Machine-learning estimates, not calculations

{"compound": "zincblende SiGe", "system": "complex of N at the Si position and Sb at the Si position, alloy in an ordered configuration", "method": "ML-predicted HSE", "E_bind (> 0 is attractive) for neutral pair from neutral constituents [eV]": 0.99}
{"compound": "corundum (alumina)", "system": "complex of Ge at the Al position and Sr at the Al position", "method": "ML-estimated HSE", "E_bind (> 0 is attractive) for neutral pair from neutral constituents [eV]": 5.52}
{"compound": "2H-aluminum nitride", "system": "complex of O at the N position and Y at the Al position", "method": "ML-predicted HSE", "E_bind (> 0 is attractive) for O_N• + Y_Al× → (O_N–Y_Al)• [eV]": 0.54}
{"compound": "hexagonal lanthanum oxide", "space_group": "P3̄m1, no. 164", "system": "complex of Mo at the La position and Zn at the La position", "method": "ML-HSE", "E_bind (> 0 is attractive) for Mo_La••• + Zn_La• → (Mo_La–Zn_La)•••• [eV]": 0.32}
{"compound": "bromellite (beryllium oxide)", "system": "complex of Cl at the O position and P at the O position", "method": "ML-estimated HSE", "E_bind (> 0 is attractive) for Cl_O• + P_O• → (Cl_O–P_O)•• [eV]": -0.03}
{"compound": "hafnium oxide", "space_group": "Pca2₁, no. 29", "system": "complex of Sn at the Hf position and an interstitial Cr atom", "method": "ML-predicted HSE", "E_bind (> 0 is attractive) for Sn_Hf′′ + Crᵢ′′ → (Sn_Hf–Crᵢ)′′′′ [eV]": 0.12}
{"compound": "cubic gallium arsenide", "system": "complex of Ge at the Ga position and a Ga vacancy", "method": "ML-predicted HSE", "E_bind (> 0 is attractive) for neutral pair from neutral constituents [eV]": 1.5}
{"compound": "4H-SiC", "space_group": "P63mc", "system": "O on C's site next to interstitial Mn", "method": "surrogate HSE", "E_bind (> 0 is attractive) for O_C•• + Mnᵢ• → (O_C–Mnᵢ)••• [eV]": -0.71}
{"compound": "zinc-blende GaP", "space_group": "F-43m", "system": "Se on P's site next to interstitial K", "method": "ML-predicted HSE", "E_bind (> 0 is attractive) for Fermi level at the valence band maximum [eV]": -0.39}
{"compound": "beta-silicon nitride", "system": "complex of C at the Si position and Mg at the Si position", "method": "estimated HSE", "E_bind (> 0 is attractive) for Fermi level in the middle of the gap [eV]": 0.62}
{"compound": "IGZO", "space_group": "P2/m, no. 10", "system": "complex of Hf at the In position and an interstitial vanadium atom, alloy in an ordered configuration", "method": "surrogate HSE", "E_bind (> 0 is attractive) for Fermi level at the conduction band minimum [eV]": 0.2}
{"compound": "C", "space_group": "Fd-3m", "system": "P on C's site next to interstitial H", "method": "ML-predicted HSE", "E_bind (> 0 is attractive) for P_C• + Hᵢ′ → (P_C–Hᵢ)× [eV]": 1.49}
{"compound": "zincblende zinc telluride", "system": "complex of C at the Te position and Zr at the Zn position", "method": "surrogate HSE", "E_bind (> 0 is attractive) for Fermi level at the conduction band minimum [eV]": 0.46}
{"compound": "α-quartz SiO2", "space_group": "P3221", "system": "As on O's site next to interstitial K", "method": "ML-predicted HSE", "E_bind (> 0 is attractive) for As_O× + Kᵢ• → (As_O–Kᵢ)• [eV]": 0.43}
{"compound": "tungstenite (tungsten disulfide)", "space_group": "P6₃/mmc, no. 194", "system": "complex of F at the S position and Y at the W position", "method": "ML-HSE", "E_bind (> 0 is attractive) for F_S• + Y_W′ → (F_S–Y_W)× [eV]": 1.79}
{"compound": "rutile tin dioxide", "system": "complex of Sb at the Sn position and Sc at the Sn position", "method": "surrogate HSE", "E_bind (> 0 is attractive) for neutral pair from neutral constituents [eV]": 2.62}